Estimates for ideal, clean interfaces

[ML-predicted r2SCAN+rVV10] hcp Er(0001)/C15 LuIr₂(110) stack: work of separation = 4.4 J/m²
[ML-predicted r2SCAN+rVV10] rhombohedral Bi₄Se₃(0001)/monoclinic As₂S₃(010) stack (remark: this method failed a lab check: work of separation): work of separation = 0.3 J/m²